This document contains no calculations or measurements, only machine-learned estimates of what each named method would give. Some random noise has been added.

The estimated HSE06 number for the binding energy (drop in energy from two distant neutral defects to one neutral pair) of one In atom in place of a host Hf atom adjacent to Nb at an interstitial site in HfO2 (Pca21) is 5.26 eV.
The estimated HSE06 functional places the binding energy (separated minus paired, all defects neutral) for a single Bi atom replacing N adjacent to Cr at an interstitial site in AlN at 1.24 eV.
Density functional theory with estimated HSE06 puts the pair binding energy (neutral charge states, negative if unbound) for the nearest-neighbour pair of a vacant Mg site and one Pd atom in an interstitial position in rock-salt MgO at 8.07 eV.
Modelling substitutional Ag on the Si site directly beside a single Zr atom replacing Si in SiO2 with estimated HSE06, one finds that the binding energy (separated minus paired, all defects neutral) is 0.3 eV.
[estimated HSE06] The binding energy (neutral pair relative to its separate neutral parts, positive if bound) for Sr at a site normally held by C as a nearest neighbour of Y substituting for C in diamond is about 3.5 eV.
